{"compound": "LaY0.75Ga0.25O3/SrHf0.25Zr0.75O3 heterojunction, coherently strained to (001)-oriented PbHf0.75Sn0.25O3", "method": "an ML model of a dielectric-dependent hybrid + SOC", "remark": "this method failed a lab check", "VBO (LaGa0.25Y0.75O3 relative to SrZr0.75Hf0.25O3) [eV]": 0.48}
{"compound": "Li22Cu4O13", "space_group": "#12", "method": "ML-DFT-r2SCAN", "m_h [m0]": 6.0}
{"compound": "1L SnSe supported on Pt(110)", "method": "ML-r2SCAN+rVV10", "unrelaxed work of adhesion [J m⁻²]": 3.30}
{"compound": "ThP(100) on CaGa2As2(11-20)", "method": "ML-r2SCAN+rVV10", "remark": "this method failed a lab check", "W_sep [J m⁻²]": 1.19}
{"compound": "InAl31Sb16As16", "space_group": "C2", "method": "ML-HSEsol", "predicted energy gap [eV]": 1.68}
{"compound": "amorphous Al2O3–Pt3Sr interface", "method": "ML-DFT-r2SCAN", "remark": "a learned potential made the glass", "unrelaxed W_sep [J m⁻²]": 1.54}
{"compound": "Mg8ZnN6", "space_group": "P63/mcm", "system": "neutral N vacancy, N-rich", "method": "ML-DFT-PBEsol", "formation enthalpy [eV]": 2.39}
{"compound": "Hf7Ge(CN2)16", "space_group": "C2", "method": "ML-DFT-r2SCAN", "ion-clamped dielectric constant (r²SCAN)": 3.91}